- SrTi7O15 in P-1: ML-r2SCAN shifted to the HSE06 gap onset of direct absorption at 1 per μm 4.29 eV
- H6Na2Ti in R-3: ML-r2SCAN+rVV10 shifted to the HSE06 gap onset of direct absorption at 1 per μm 4.08 eV
- GeO7Si2Zn in P63cm: ML-r2SCAN shifted to the HSE06 gap onset of direct absorption at 1 per μm 6.21 eV
- Ba4O12TiW3 in P-1: ML-r2SCAN+U shifted to the HSE06 gap onset of direct absorption at 1 per μm 1.22 eV